| crystal | symmetry | method | result |
|---|---|---|---|
| Sc2Zr5Al | Amm2 | ML-r2SCAN | plasmonic quality factor −ε$_{1}$/ε$_{2}$ at 633 nm 0.17 |
| Sn$_{9}$Se$_{6}$I$_{2}$Br$_{4}$ | P2$_{1}$ | ML-r2SCAN+rVV10 shifted to the HSE06 gap | index of refraction n for 589 nm light 3.92 |